crystal	symmetry	method	resistivity–mean free path product along the best axis [×10⁻¹⁶ Ω m²]
rhombohedral Ba6Mg2V2Au2N5	R3	ML-DFT-r2SCAN	42
rhombohedral CuTi2C2	R-3m	ML-DFT-r2SCAN	12
trigonal ordered Hf1.25Zr8.75ScAl2Pd7	P-3m1	ML-DFT-r2SCAN	21
tetragonal Sr2Zn3In2	P4mm	ML-DFT-r2SCAN	14
monoclinic Y2Ir2Ge	C2/c	ML-DFT-r2SCAN	16
rhombohedral Y3Ni7B2	R-3m	ML-DFT-r2SCAN	12
Y2Pd2Ta	C2/c	ML-DFT-r2SCAN	17
tetragonal Ti6GaSb5P3Ir15	I-42m	ML-DFT-r2SCAN	22
orthorhombic Ir2Cu3Pt3	Pmmm	ML-DFT-r2SCAN	8
trigonal AgTi3O6	P-31c	ML-DFT-r2SCAN	36
tetragonal Mg6In5SiSn10Bi2	P4mm	ML-DFT-r2SCAN	14
monoclinic ScPd4Pt	C2/m	ML-DFT-r2SCAN	11
tetragonal W2TaFe3	P4/mmm	ML-DFT-r2SCAN	10
orthorhombic Hf2Cu2Si3	Cmcm	ML-DFT-r2SCAN	24
La4HfIn7	P-3m1	ML-DFT-r2SCAN	23
tetragonal YPdAu	I4mm	ML-DFT-r2SCAN	14
tetragonal CaPdSn6	P4/mmm	ML-DFT-r2SCAN	17
tetragonal ThSc5W2	I4/mmm	ML-DFT-r2SCAN	14
Ti6VSn	P-6m2	ML-DFT-r2SCAN	21
orthorhombic ordered LuGa2.5Al1.5	Ibam	ML-DFT-r2SCAN	17
ErZr3Ga9	R32	ML-DFT-r2SCAN	18
Hf2CaCoCu2Al3	Amm2	ML-DFT-r2SCAN	12
trigonal Y2ZrZn3	P-3m1	ML-DFT-r2SCAN	21
W3C2	R-3c	ML-DFT-r2SCAN	10
SrLa4Te5	I4/mmm	ML-r2SCAN+rVV10	18
rhombohedral LaRh4Au3	R-3m	ML-DFT-r2SCAN	12
orthorhombic Ca3ScZn2	Pmc2_1	ML-DFT-r2SCAN	21
orthorhombic Pt2SnSb	Pmmn	ML-DFT-r2SCAN	11
Ni4Pd	I4/m	ML-DFT-r2SCAN	6.1
monoclinic Sr8CuAg2	C2/m	ML-DFT-r2SCAN	29
rhombohedral YCr4In3Rh2Au4	R-3m	ML-DFT-r2SCAN	21
monoclinic Li6Pd5As	C2/m	ML-DFT-r2SCAN	14